NaInSe2 in R-3m, no. 166 was studied in ML-DFT (r2SCAN), where its strongest IR peak position equals 135 1/cm.

Ta2AmNb2O7 in Cmcm, no. 63 was studied in ML-DFT (r2SCAN), where its figure of merit ρλ along the optimal transport axis equals 26.5 ×10⁻¹⁶ Ω m².

CuAu2TaSe4 in Pma2 was studied in ML-r2SCAN+rVV10, where its net magnetization equals 0.000 Bohr magnetons per atom.

Within ML-r2SCAN shifted to the HSE06 gap, AgLiHSiB3O8 in P21/c is found to have a predicted absorption onset relative to the band gap of 0.505 eV.

TiNiRhGa in I-4m2 was studied in ML-DFT (r2SCAN), where its mass per unit volume equals 8.79 g/cc.

Within ML-DFT (r2SCAN), TaSi in P213, no. 198 is found to have a K of 204 GPa.

Within ML-r2SCAN+U and HSE06, VRhTaO6 in P42nm, no. 102 is found to have a largest squared thickness coupling factor of 0.41 %.

Sc5Ta5Mo2 in C2/m, no. 12 was studied in ML-DFT (r2SCAN), where its absorptive part of the interband relative permittivity at 0.75 eV equals 63.